Estimated by a model fitted to DFT

Formula; Functional; Remark; Work of separation [J/m²]
Fm-3m PbF2(111) on Pnma BaCu2Se2(101); surrogate r2SCAN+rVV10; -; 0.9
P-3m1 Co2AlSi2(0001) on Fm-3m HoN(100); surrogate r2SCAN+rVV10; this method failed a lab check: work of separation; 1.8
P42/mnm MoO2 (101)/Immm RbO (011); surrogate r2SCAN+rVV10; this method failed a lab check: work of separation; 0.6
Cmcm FeAl6(100) on Fm-3m Ir(110); surrogate r2SCAN+rVV10; -; 5.4
P3121 GeO2 (10-10)/R-3m Sr3V2O8 (0001); surrogate r2SCAN+rVV10; -; 1.8
Pm-3m FeCo (110)/I41/amd Mo2N (001); surrogate r2SCAN+rVV10; -; 3.6
I4/mcm Zr2Ni (110)/Fm-3m Co (111); surrogate r2SCAN+rVV10; -; 4.1
Os(0001) on Na2O(110) (antifluorite structure); surrogate r2SCAN+rVV10; this method failed a lab check: a work of adhesion's change between two substrates; 1.2
film of Al3Sc (111) on CoSi (110); surrogate r2SCAN+rVV10; this method has passed no lab check, and failed one on pairs that react; 2.6
P63/mmc PtSb (10-10)/P63/mmc Mg (0001); surrogate r2SCAN+rVV10; -; 1.4
P6222 NbSi2(0001) on Fm-3m CaS(100); surrogate r2SCAN+rVV10; this method failed a lab check: work of separation; 1.2
P4/mmm PdHg (110)/C2/m CuAl (11-2); surrogate r2SCAN+rVV10; -; 2.4
P63/mmc BN (0001)/P2/c ScNbO4 (110); surrogate r2SCAN+rVV10; -; 0.3
Fm-3m Pd (110)/Cmcm AgCuS (001); surrogate r2SCAN+rVV10; this method failed a lab check: work of separation; 2.8
film of Ni (001) on Si-terminated Ti3SiC2 (0001); surrogate r2SCAN+rVV10; this method has passed no lab check, and failed one on pairs that react; 5.1
Fd-3m TiW (100) [bcc (100)]/Pm-3m KZnF3 (100); surrogate r2SCAN+rVV10; this method failed a lab check: work of separation; 1.8